monolayer PtTe2 on a Nb(100) electrode | ML-r²SCAN+rVV10 with HSE06 band edges (remark: this method failed a lab check) | electron Schottky barrier: 1.26 eV
monolayer BiOI on a ZrSiTe electrode | ML-r²SCAN+rVV10 with HSE06 band edges (remark: this method failed a lab check) | electron Schottky barrier: 0.10 eV
monolayer WSSe (S side down) on a ZrSiTe electrode | ML-r²SCAN+rVV10 with HSE06 band edges (remark: this method failed a lab check) | electron Schottky barrier: 0.94 eV
monolayer BiOI on Mg(0001) | ML-r²SCAN+rVV10 with HSE06 band edges (remark: this method failed a lab check) | electron Schottky barrier: -0.56 eV
monolayer PtSe2 on an Au(100) electrode | ML-r²SCAN+rVV10 with HSE06 band edges (remark: this method failed a lab check) | electron Schottky barrier: 0.86 eV
monolayer BiOBr on a MoSi2(110) electrode | ML-r²SCAN+rVV10 with HSE06 band edges (remark: this method failed a lab check) | electron Schottky barrier: -0.59 eV
monolayer MoSi2N4 on a TaC(100) electrode | ML-r²SCAN+rVV10 with HSE06 band edges (remark: this method failed a lab check) | electron Schottky barrier: 0.01 eV
monolayer ZrS3 on a Sn(100) electrode | ML-r²SCAN+rVV10 with HSE06 band edges (remark: this method failed a lab check) | electron Schottky barrier: 0.11 eV
monolayer WSSe (Se side down) on an Au(100) electrode | ML-r²SCAN+rVV10 with HSE06 band edges (remark: this method failed a lab check) | electron Schottky barrier: 1.14 eV
monolayer ZrSe2 on an Ir(100) electrode | ML-r²SCAN+rVV10 with HSE06 band edges (remark: this method failed a lab check) | electron Schottky barrier: 0.50 eV
monolayer GaSe on PtTe | ML-r²SCAN+rVV10 with HSE06 band edges (remark: this method failed a lab check) | electron Schottky barrier: 1.36 eV
monolayer ZrSe2 on a Re(10-10) electrode | ML-r²SCAN+rVV10 with HSE06 band edges (remark: this method failed a lab check) | electron Schottky barrier: 0.43 eV